Q: What does ML-r2SCAN give for AuGaSrVZn (I4mm)?
A: The bulk modulus is 68 GPa.

Q: What does ML-r²SCAN+rVV10 give for In20MoSe32Tc3 (Cm)?
A: The bulk modulus is 31.6 GPa.

Task: estimate the ML-r2SCAN result for Co17FeRh7Y35 (P-6).
Answer: bulk modulus 68 GPa

Q: What does ML-r2SCAN give for C4Ga4Nb5Zr5 (Im-3m)?
A: The bulk modulus is 169 GPa.